Values estimated by a neural network for possibly hypothetical materials (not calculations)

Crystal; Space group; Case; Theory; Remark; Result
R-3m Bi(0001) on P3121 Se(10-10); -; -; ML-r2SCAN+rVV10 with HSE06 band edges; this method failed a lab check; electron Schottky barrier 0.54 eV
CaCs2IrCl8; P2/m; (10-2) surface; ML-r2SCAN; -; vacuum work function 5.84 eV
amorphous Y47S30Sc23 oxide; -; -; an ML model of a learned potential; -; specific mass 4.26 g cm⁻³
HfV2O6; Pbcn; (001) surface, from the bulk band edges; ML-r2SCAN+U; -; ionization energy 6.16 eV